Formula; Functional; Remark; Work of separation W_sep without relaxation [J m⁻²]
crystalline Pt3Tc on amorphous HfO2 with 7 O/nm² between them; ML-r2SCAN; a learned potential made the glass; 2.27
amorphous zirconia covered by Ga3Mo, with 7 interfacial O atoms per nm²; ML-r2SCAN; a learned potential made the glass; 2.55
amorphous hafnium silicate covered by crystalline HfPd, with 7 interfacial O atoms per nm²; ML-r2SCAN; a learned potential made the glass; 2.83
amorphous hafnium oxide covered by Re3Ti, with 4.5 interfacial O atoms per nm²; ML-r2SCAN; a learned potential made the glass; 3.57
GaNi on amorphous HfO2; ML-r2SCAN; a learned potential made the glass; 0.96
amorphous hafnium silicate covered by HfPt, with 2 interfacial O atoms per nm²; ML-r2SCAN; a learned potential made the glass; 2.64
crystalline W3Os on amorphous Al2O3; ML-r2SCAN; a learned potential made the glass; 2.48
amorphous hafnium silicate covered by largely disordered Y3Pt; ML-r2SCAN; a learned potential made the glass; 3.43
amorphous hafnium oxide covered by largely disordered AlTi, with 4.5 interfacial O atoms per nm²; ML-r2SCAN; a learned potential made the glass; 3.19
amorphous hafnium oxide covered by AuCo, with 4.5 interfacial O atoms per nm²; ML-r2SCAN; a learned potential made the glass; 2.39
amorphous silica covered by Ta3Pt; ML-r2SCAN; a learned potential made the glass; 2.05
Zr3Mo on amorphous Al2O3; ML-r2SCAN; a learned potential made the glass; 3.52
amorphous alumina covered by LaTa, with 7 interfacial O atoms per nm²; ML-r2SCAN; a learned potential made the glass; 2.48
amorphous alumina covered by crystalline W3TaC4; ML-r2SCAN; a learned potential made the glass; 1.25
amorphous zirconia covered by crystalline AgPt, with 2 interfacial O atoms per nm²; ML-r2SCAN; a learned potential made the glass; 1.89
amorphous hafnium silicate covered by V3Bi, with 2 interfacial O atoms per nm²; ML-r2SCAN; a learned potential made the glass; 0.82
amorphous zirconia covered by WMo; ML-r2SCAN; a learned potential made the glass; 2.96
amorphous alumina covered by crystalline Tl3Al, with 2 interfacial O atoms per nm²; ML-r2SCAN; a learned potential made the glass; 1.63
amorphous alumina covered by crystalline Pd3Zr; ML-r2SCAN; a learned potential made the glass; 2.59
amorphous alumina covered by crystalline W3Ta; ML-r2SCAN; a learned potential made the glass; 2.79
amorphous hafnium oxide covered by largely disordered AlY; ML-r2SCAN; a learned potential made the glass; 3.33
amorphous hafnium oxide covered by crystalline Hf3V, with 7 interfacial O atoms per nm²; ML-r2SCAN; a learned potential made the glass; 3.06
amorphous hafnium oxide covered by crystalline ZrAlC2, with 7 interfacial O atoms per nm²; ML-r2SCAN; a learned potential made the glass; 2.85
Ru3Y on amorphous Al2O3; ML-r2SCAN; a learned potential made the glass; 2.55
amorphous zirconia covered by Sc3Hf; ML-r2SCAN; a learned potential made the glass; 4.93
RuHf on amorphous Al2O3; ML-r2SCAN; a learned potential made the glass; 3.01
amorphous hafnium silicate covered by crystalline MoAlN2, with 7 interfacial O atoms per nm²; ML-r2SCAN; a learned potential made the glass; 2.66
amorphous hafnium silicate covered by crystalline Zr3MoC4; ML-r2SCAN; a learned potential made the glass; 1.25
amorphous zirconia covered by crystalline Zr3Tl; ML-r2SCAN; a learned potential made the glass; 3.93
amorphous hafnium oxide covered by crystalline IrMo; ML-r2SCAN; a learned potential made the glass; 2.79
amorphous zirconia covered by Ta3In; ML-r2SCAN; a learned potential made the glass; 1.58
largely disordered BeNi on amorphous ZrO2; ML-r2SCAN; a learned potential made the glass; 3.14